Machine-learning estimates, not calculations

monoclinic HfO2, La_Hf-Li_Hf complex
functional: estimated HSE06
remark: shallow levels aren't counted
transition level for 0/-1 relative to the VBM: 1.09 eV